ML-r2SCAN meta-GGA predicts that Ag4Mn5O12 (space group No. 162) has a modulus of elasticity in shear of 30.1 GPa.